Output of a DFT surrogate.

Compound; Space group; Case; Method; Remark; Result
Zr(0001)–monolayer InSe interface; -; -; ML-r2SCAN+rVV10; -; unrelaxed work of separation 4.92 J/m²
K2ZnSnTe4; I-4; K vacancy, in the growth that favours it most; ML-r2SCAN+rVV10 with HSE06 band edges; further charges may be stable; formation energy with Fermi level in mid gap 0.44 eV
non-crystalline gallium-germanium-tellurium (5 at.% Ga, 49 at.% Ge and 46 at.% Te); -; -; an ML model of a learned potential; -; density 5.31 g/cm³
SrCuZnGa; R3m; -; ML-r2SCAN meta-GGA; -; shear modulus 28.4 GPa